Machine-learning estimates, not calculations

Crystal  Symmetry  Case  Functional  Result
alpha-quartz SiO2  P3221  Al on Si's site next to interstitial N  estimated hybrid DFT (HSE06)  binding energy E$_b$ for Fermi level in the middle of the gap (energy released on pairing) 0.5 eV
2H-MoS2  P63/mmc  Ca on Mo's site next to K on Mo's site  ML-estimated hybrid DFT (HSE06)  binding energy E$_b$ for neutral defects (energy released on pairing) 2.06 eV
HfO2  Pca21  Be on Hf's site next to Sr on Hf's site  ML-hybrid DFT (HSE06)  binding energy E$_b$ for $\mathrm{Be_{Hf}}^{0}$ + $\mathrm{Sr_{Hf}}^{0}$ -> ($\mathrm{Be_{Hf}}$–$\mathrm{Sr_{Hf}}$)$^{0}$ (energy released on pairing) 2.13 eV
indium gallium zinc oxide  P2/m  Ag replacing Ga adjacent to Sn replacing In (AgGa–SnIn), atomically ordered alloy  estimated hybrid DFT (HSE06)  binding energy E$_b$ for neutral defects (energy released on pairing) 2.5 eV
wurtzite aluminium nitride  -  Cl replacing N adjacent to Sn replacing Al (ClN–SnAl)  ML-estimated hybrid DFT (HSE06)  binding energy E$_b$ for $\mathrm{Cl_{N}}^{2+}$ + $\mathrm{Sn_{Al}}^{1-}$ -> ($\mathrm{Cl_{N}}$–$\mathrm{Sn_{Al}}$)$^{1+}$ (energy released on pairing) 2.06 eV
beta-gallium sesquioxide  -  interstitial Fe adjacent to interstitial N ($\mathrm{Fe_{i}}$–$\mathrm{N_{i}}$)  surrogate hybrid DFT (HSE06)  binding energy E$_b$ for $\mathrm{Fe_{i}}^{2+}$ + $\mathrm{N_{i}}^{1+}$ -> ($\mathrm{Fe_{i}}$–$\mathrm{N_{i}}$)$^{3+}$ (energy released on pairing) -0.29 eV
CuAu-I ordered As$_2$GaIn  -  Te replacing As adjacent to Y replacing Ga (TeAs–YGa), atomically ordered alloy  ML-predicted hybrid DFT (HSE06)  binding energy E$_b$ for neutral defects (energy released on pairing) 0.03 eV
diamond-cubic germanium  -  Ga on a lattice site adjacent to Te on a lattice site (GaGe–TeGe)  surrogate hybrid DFT (HSE06)  binding energy E$_b$ for $\mathrm{Ga_{Ge}}^{1-}$ + $\mathrm{Te_{Ge}}^{2+}$ -> ($\mathrm{Ga_{Ge}}$–$\mathrm{Te_{Ge}}$)$^{1+}$ (energy released on pairing) 0.83 eV
bixbyite diindium trioxide  -  C replacing O adjacent to an O self-interstitial ($\mathrm{C_{O}}$–$\mathrm{O_{i}}$)  estimated hybrid DFT (HSE06)  binding energy E$_b$ for $\mathrm{C_{O}}^{2+}$ + $\mathrm{O_{i}}^{0}$ -> ($\mathrm{C_{O}}$–$\mathrm{O_{i}}$)$^{2+}$ (energy released on pairing) 3.83 eV
zincblende zinc monosulfide  -  F replacing S adjacent to interstitial K ($\mathrm{F_{S}}$–$\mathrm{K_{i}}$)  ML-hybrid DFT (HSE06)  binding energy E$_b$ for $\mathrm{F_{S}}^{1+}$ + $\mathrm{K_{i}}^{1+}$ -> ($\mathrm{F_{S}}$–$\mathrm{K_{i}}$)$^{2+}$ (energy released on pairing) -0.05 eV
wurtzite zinc monoxide  P6$_3$mc  Be replacing Zn adjacent to interstitial C ($\mathrm{Be_{Zn}}$–$\mathrm{C_{i}}$)  surrogate hybrid DFT (HSE06)  binding energy E$_b$ for Fermi level at the conduction band minimum (energy released on pairing) 0.82 eV
zinc-blende CdTe  F-43m  C on Te's site next to Zn on Cd's site  ML-estimated hybrid DFT (HSE06)  binding energy E$_b$ for $\mathrm{C_{Te}}^{2-}$ + $\mathrm{Zn_{Cd}}^{0}$ -> ($\mathrm{C_{Te}}$–$\mathrm{Zn_{Cd}}$)$^{2-}$ (energy released on pairing) -0.1 eV
rocksalt magnesium monoxide  -  Ca replacing Mg adjacent to Sb replacing Mg (CaMg–SbMg)  surrogate hybrid DFT (HSE06)  binding energy E$_b$ for neutral defects (energy released on pairing) 0.15 eV
diamond cubic elemental silicon  Fd$\bar{3}$m  Mg on a lattice site adjacent to Zn on a lattice site (MgSi–ZnSi)  ML-predicted hybrid DFT (HSE06)  binding energy E$_b$ for neutral defects (energy released on pairing) 1.91 eV
β-trisilicon tetranitride  P6$_3$/m  interstitial Be adjacent to interstitial Fe ($\mathrm{Be_{i}}$–$\mathrm{Fe_{i}}$)  surrogate hybrid DFT (HSE06)  binding energy E$_b$ for $\mathrm{Be_{i}}^{0}$ + $\mathrm{Fe_{i}}^{1+}$ -> ($\mathrm{Be_{i}}$–$\mathrm{Fe_{i}}$)$^{1+}$ (energy released on pairing) 1.05 eV
4H-carborundum  -  Ga replacing Si adjacent to Sb replacing Si (GaSi–SbSi)  estimated hybrid DFT (HSE06)  binding energy E$_b$ for $\mathrm{Ga_{Si}}^{1-}$ + $\mathrm{Sb_{Si}}^{1+}$ -> ($\mathrm{Ga_{Si}}$–$\mathrm{Sb_{Si}}$)$^{0}$ (energy released on pairing) 0.42 eV
c-boron nitride  -  C replacing B adjacent to Mg replacing B (CB–MgB)  surrogate hybrid DFT (HSE06)  binding energy E$_b$ for $\mathrm{C_{B}}^{1-}$ + $\mathrm{Mg_{B}}^{1-}$ -> ($\mathrm{C_{B}}$–$\mathrm{Mg_{B}}$)$^{2-}$ (energy released on pairing) 0.34 eV
monoclinic zirconium(IV) oxide  -  Nb replacing Zr adjacent to Ti replacing Zr (NbZr–TiZr)  ML-estimated hybrid DFT (HSE06)  binding energy E$_b$ for $\mathrm{Nb_{Zr}}^{1+}$ + $\mathrm{Ti_{Zr}}^{1-}$ -> ($\mathrm{Nb_{Zr}}$–$\mathrm{Ti_{Zr}}$)$^{0}$ (energy released on pairing) 0.28 eV
Si2N2O  Cmc21  F on N's site next to W on Si's site  ML-predicted hybrid DFT (HSE06)  binding energy E$_b$ for $\mathrm{F_{N}}^{0}$ + $\mathrm{W_{Si}}^{1+}$ -> ($\mathrm{F_{N}}$–$\mathrm{W_{Si}}$)$^{1+}$ (energy released on pairing) 1.5 eV
hexagonal La2O3  P-3m1  Si on La's site next to Sn on La's site  ML-estimated hybrid DFT (HSE06)  binding energy E$_b$ for $\mathrm{Si_{La}}^{1+}$ + $\mathrm{Sn_{La}}^{1+}$ -> ($\mathrm{Si_{La}}$–$\mathrm{Sn_{La}}$)$^{2+}$ (energy released on pairing) 0.32 eV
hexagonal germanium(IV) oxide  -  Sc replacing Ge adjacent to Sc replacing Ge (ScGe–ScGe)  ML-predicted hybrid DFT (HSE06)  binding energy E$_b$ for $\mathrm{Sc_{Ge}}^{1-}$ + $\mathrm{Sc_{Ge}}^{1-}$ -> ($\mathrm{Sc_{Ge}}$–$\mathrm{Sc_{Ge}}$)$^{2-}$ (energy released on pairing) -0.81 eV
zinc-blende GaP  F-43m  Be on Ga's site next to interstitial Ga  surrogate hybrid DFT (HSE06)  binding energy E$_b$ for $\mathrm{Be_{Ga}}^{1-}$ + $\mathrm{Ga_{i}}^{3+}$ -> ($\mathrm{Be_{Ga}}$–$\mathrm{Ga_{i}}$)$^{2+}$ (energy released on pairing) 2.22 eV
sapphire (aluminum(III) oxide)  -  Li replacing Al adjacent to Ti replacing Al (LiAl–TiAl)  ML-hybrid DFT (HSE06)  binding energy E$_b$ for $\mathrm{Li_{Al}}^{2-}$ + $\mathrm{Ti_{Al}}^{1-}$ -> ($\mathrm{Li_{Al}}$–$\mathrm{Ti_{Al}}$)$^{3-}$ (energy released on pairing) -0.91 eV
cubic diamond (carbon)  -  Li on a lattice site adjacent to interstitial Li ($\mathrm{Li_{C}}$–$\mathrm{Li_{i}}$)  ML-predicted hybrid DFT (HSE06)  binding energy E$_b$ for $\mathrm{Li_{C}}^{1-}$ + $\mathrm{Li_{i}}^{1+}$ -> ($\mathrm{Li_{C}}$–$\mathrm{Li_{i}}$)$^{0}$ (energy released on pairing) 3.91 eV